Q: What does ML-r²SCAN give for a neutral Se vacancy in NaAlSe2 (I4/mcm) (Se-rich)?
A: The formation energy is 3.4 eV.

Q: What does ML-r²SCAN give for the neutral point defect V_O in Ge1 O2 (C2, no. 5) (O-rich)?
A: The formation energy is 3.1 eV.

Task: estimate the ML-r2SCAN+rVV10 result for the neutral point defect V_S in BaBe4SnS7 (barium beryllium tin sulfide) (I4/mmm, no. 139) (S-rich).
Answer: formation energy 1.8 eV

Q: What does ML-r2SCAN+rVV10 give for a neutral As vacancy in As2Se3 (P21/m) (As-rich)?
A: The formation energy is 1.1 eV.

Task: estimate the ML-r²SCAN result for the neutral point defect V_As in As2 Cr2 O5 Sc2 Sr3 (I4/mmm, no. 139) (As-rich).
Answer: formation energy 2.6 eV

Task: estimate the ML-r2SCAN+rVV10 result for a neutral O vacancy in Mg2MnWO6 (P-1) (O-rich).
Answer: formation energy 5.6 eV

Q: What does ML-r²SCAN give for the neutral point defect V_O in Sr2AlO4 (strontium aluminum oxide) (I4/mmm, no. 139) (O-rich)?
A: The formation energy is -0.3 eV.

Q: What does ML-r²SCAN give for the neutral point defect V_Rh in Rh-Nb-Pd compound Rh2NbPd (Fm-3m, no. 225) (Rh-rich)?
A: The formation energy is 1.7 eV.

Q: What does ML-r²SCAN give for the neutral point defect V_O in Mn2AlO6 (manganese aluminum oxide) (Pbcn, no. 60) (O-rich)?
A: The formation energy is 1.3 eV.

Task: estimate the ML-r²SCAN result for the neutral point defect V_Cu in tulameenite (FeCuPt2) (Cu-rich).
Answer: formation energy 1.2 eV

Q: What does ML-r²SCAN give for a neutral O vacancy in Ti2WO6 (P21/c) (O-rich)?
A: The formation energy is 5.5 eV.

Task: estimate the ML-r²SCAN result for a neutral N vacancy in HfNb4N6 (Cmcm) (N-rich).
Answer: formation energy 2.4 eV

Task: estimate the ML-r²SCAN result for the neutral point defect V_O in Nb1 O5 Sb1 (P2_1, no. 4) (O-rich).
Answer: formation energy 2.7 eV

Q: What does ML-r²SCAN give for the neutral point defect V_Te in Ga2 Ge1 Te1 (I-42d, no. 122) (Te-rich)?
A: The formation energy is 3.4 eV.

Q: What does ML-r2SCAN+rVV10 give for the neutral point defect V_Br in Br5 Na2 Sb1 (C2, no. 5) (Br-rich)?
A: The formation energy is 2.0 eV.

Q: What does ML-r²SCAN give for the neutral point defect V_Ta in Sr5Ta4O15 (strontium tantalum oxide) (P-3c1, no. 165) (Ta-rich)?
A: The formation energy is 14.2 eV.

Q: What does ML-r²SCAN give for the neutral point defect V_Ho in Ho-Th-Rh compound HoThRh2 (Amm2, no. 38) (Ho-rich)?
A: The formation energy is 3.5 eV.

Task: estimate the ML-r²SCAN result for the neutral point defect V_In in Al6 Hf4 In4 Nb2 Sb1 Sn1 (C2, no. 5) (In-rich).
Answer: formation energy 2.0 eV

Q: What does ML-r²SCAN give for the neutral point defect v_O in Cs2V4O9 (cesium vanadium oxide) (I-42d, no. 122) (O-rich)?
A: The formation energy is 4.7 eV.

Task: estimate the ML-r²SCAN result for the neutral point defect V_O in La2 Mo1 O12 Te3 (Pnma, no. 62) (O-rich).
Answer: formation energy 2.9 eV

Q: What does ML-r²SCAN give for the neutral point defect V_C in MgNb3C3 (magnesium niobium carbide) (I4_132, no. 214) (C-rich)?
A: The formation energy is 1.4 eV.

Q: What does ML-r²SCAN give for the neutral point defect V_O in O20 P5 Sb1 W2 (Cm, no. 8) (O-rich)?
A: The formation energy is 2.5 eV.

Q: What does ML-r2SCAN+rVV10 give for a neutral Ag vacancy in Ag2GaYS4 (I-4) (Ag-rich)?
A: The formation energy is 1.0 eV.

Q: What does ML-GGA-PBEsol give for the neutral point defect V_O in Pd2Ir2O7 (palladium iridium oxide) (Fd-3m, no. 227) (O-rich)?
A: The formation energy is 1.7 eV.